Predictions of a model fitted to DFT for real and hypothetical materials (not simulated directly).

Task: estimate the ML-r2SCAN+rVV10 with HSE06 band edges result for hexagonal Ti₂AlC(0001) on top of orthorhombic ScAlO₃(100) (remark: this method failed a lab check).
Answer: n-SBH 1.72 eV

Q: What does ML-r2SCAN+rVV10 with HSE06 band edges give for orthorhombic ScSi(010) on top of cubic PbTiO₃(100) (remark: this method failed a lab check)?
A: The n-SBH is 0.15 eV.

Task: estimate the ML-r2SCAN+rVV10 with HSE06 band edges result for Pmmn Ag3Sn(001) on Pnma ScAlO3(110) (remark: this method failed a lab check).
Answer: n-SBH 2.86 eV

Q: What does ML-r2SCAN+rVV10 with HSE06 band edges give for C40 NbGe₂(10-10) on top of cubic BaO(100) (remark: this method failed a lab check)?
A: The n-SBH is 0.25 eV.

Q: What does ML-r2SCAN+rVV10 with HSE06 band edges give for β′-NbRu(101) on top of cubic GaP(111)B (remark: this method failed a lab check)?
A: The n-SBH is 1.31 eV.

Q: What does ML-r2SCAN+rVV10 with HSE06 band edges give for cubic Ba₃SnO(110) on top of cubic GeTe(111) (remark: this method failed a lab check)?
A: The n-SBH is 0.05 eV.

Q: What does ML-r2SCAN+rVV10 with HSE06 band edges give for monoclinic CoGe(001) on top of orthorhombic AlInN₂(010) [wurtzite (10-10)] (remark: this method failed a lab check)?
A: The n-SBH is 0.71 eV.

Q: What does ML-r2SCAN+rVV10 with HSE06 band edges give for perovskite Ti₃AlC(110) on top of cubic BeS(110) (remark: this method failed a lab check)?
A: The n-SBH is 1.14 eV.

Q: What does ML-r2SCAN+rVV10 with HSE06 band edges give for fcc Ag(111) on top of hexagonal AlN(10-10) (remark: this method failed a lab check)?
A: The n-SBH is 3.12 eV.

Task: estimate the ML-r2SCAN+rVV10 with HSE06 band edges result for cubic RuAl(110) on top of rock-salt MgO(100) (remark: this method failed a lab check).
Answer: n-SBH 3.44 eV

Q: What does ML-r2SCAN+rVV10 with HSE06 band edges give for trigonal Sb₂Te(0001) on top of chalcopyrite CuAlTe₂(001) (remark: this method failed a lab check)?
A: The n-SBH is 1.16 eV.

Q: What does ML-r2SCAN+rVV10 with HSE06 band edges give for orthorhombic ScGe(001) on top of trigonal B₂O₃(01-11) (remark: this method failed a lab check)?
A: The n-SBH is 2.62 eV.